ML-r2SCAN+rVV10 gives W2Te3 [P4/nmm] a shear modulus of 27.9 GPa.
ML-r2SCAN+rVV10 with HSE06 band edges gives Rh(001) on SrF2(111) (fluorite structure) an electron barrier of 3.85 eV.